compound & symmetry & theory & excess of the smallest direct bandgap over the fundamental bandgap at the DD-r2SCANH level [eV] \\
\hline
LaMgGaTe4 & I222 & ML-DD-r2SCANH with spin-orbit coupling & 0.184 \\
FrMgH$_{3}$ & P6$_{3}$/mmc & ML-DD-r2SCANH with spin-orbit coupling & 0.357 \\